All values below are estimates from a machine-learned model of what the named method would give, not calculations or measurements. Some random noise has been added.

ML-predicted r2SCAN+rVV10 relaxed film-substrate work of separation for a layer of Au(001) on a substrate of ZrSiO4(101) (zircon structure) with F impurities at 1.0e15 cm⁻² sandwiched between them (remark: this method failed a lab check: a work of adhesion's change between two substrates): 1.7 J/m2.
When a film of Ir(111) on La2O3(0001) (A-type sesquioxide structure) with F at a dose of 1.1e15 cm^-2 at the interface (remark: this method failed a lab check: a work of adhesion's change between two substrates) is treated with ML-predicted r2SCAN+rVV10, the work of adhesion (energy per area to part the interface into relaxed surfaces, leaving the impurity where the energy is lower) is about 1.16 J/m2.
Entry for SiGe, ordered as zinc blende (the real alloy is random) containing In at a site normally held by Si and As at a site normally held by Si as nearest neighbours: ML-predicted HSE06 defect-pair binding energy (all species neutral, positive for attraction) = about 1.4 eV.
Method: ML-predicted HSE06; property: pair dissociation energy (energy needed to split the neutral pair into isolated neutral defects); structure: a defect pair in bulk 2H-WS2 with the Au_i defect next to an extra Ag atom between lattice sites; value: 0.92 eV.
For the S-on-Ge substitution at an interface site in the Hf3Ge2/Ge(110) stack (remark: an idealized interface), the segregation energy per dopant atom at the ML-predicted r2SCAN level of theory is -3.5 eV.
Based on ML-predicted r2SCAN, the interface segregation energy (lowest-energy interface site minus semiconductor bulk site) for a substitutional Ge atom at the interface that Si(001) forms with Zr2Ag (remark: an idealized interface) is estimated at -0.2 eV.
For a pair of adjacent defects in germanium comprising interstitial Li and the Fe_Ge substitutional defect, ML-predicted HSE06 gives the binding energy (cost of moving the two defects far apart, all species neutral) as 1.2 eV.
According to ML-predicted HSE06, the pair binding energy (neutral charge states, negative if unbound) for a pair of adjacent defects in monolayer WSe2 comprising a single Al adatom and the Mg_W substitutional defect equals 1.9 eV.
The entry for the Rh(111)/rutile-type OsO2(101) boundary decorated with 8.2 atoms of Cl per square nanometre (remark: not checked against measurements) records the ML-predicted r2SCAN work of separation after relaxation as 0.7 J/m2.
In ML-predicted HSE06, the interstitial detachment energy (cost of moving the added interstitial far from the cluster, all species neutral) associated with the defect in germanium made by adding S at an interstitial site to the NV complex is 3.8 eV.
Evaluating the energy of segregation (dopant at the optimal interface site minus dopant in the semiconductor) for the Be_Si substitutional defect located at the Si(110)/CuS2 boundary (remark: an idealized interface) with ML-predicted r2SCAN gives about -0.8 eV.
Within the ML-predicted HSE06 approximation, the pair binding energy for substitutional Ta in the first coordination shell of Zr on a host lattice site in Si (Fd-3m) (remark: all defects neutral) takes the value about 2.75 eV.
For reference, the ML-predicted HSE06 capture energy (drop in energy on adding one neutral interstitial to the neutral cluster) for a single H interstitial bound to a monovacancy with one P substituted in its first shell in Ge is about 2.27 eV.
We report the ML-predicted HSE06 pair binding energy (neutral charge states, negative if unbound) for the first-neighbour pair formed by an interstitial F atom and one Cd atom in place of a host Ga atom in wurtzite GaN as about 1.04 eV.
